These calculated values have been blurred a little, so none is exact

- MoS2, interstitial Cl atoms, q = -1, bulk 2H: approximate r2SCAN (remark: r2SCAN's barrier changed by -0.26 eV from the smaller supercell to the larger, so it may not be converged in the cell's size) migration barrier (within the (0 0 1) plane) 1.44 eV
- CdTe [F-43m], Br_i^+1, zinc-blende: approximate r2SCAN kinetic barrier to long-range diffusion (in all three dimensions) 0.72 eV
- LaAlO3 [R-3c], Ru migration by the interstitial mechanism, rhombohedral, charge +1, unpaired electrons: 1: approximate r2SCAN migration enthalpy (in all three dimensions) 2.17 eV
- bulk 2H-WSe2, Co interstitial with charge 0, unpaired electrons: 1: approximate HSE06 (remark: At the lowest form or the saddle a carrier is only weakly bound, and spreads over much of the supercell) migration energy (within the (0 0 1) plane) 1.03 eV
- ZrO2, interstitial In atom in the +3 charge state, monoclinic: approximate r2SCAN activation energy for migration (within the (-1 0 2) plane) 2 eV
- 3C-SiC, Pd interstitial [+1], unpaired electrons: 1: approximate r2SCAN migration barrier (in all three dimensions) 2.04 eV
- Sc2O3, interstitial Sb [+1], bixbyite: approximate HSE06 migration enthalpy (in all three dimensions) 2.24 eV
- BN, P interstitial in the -1 charge state, hexagonal: approximate HSE06 activation energy for migration (within the (0 0 1) plane) 0.1 eV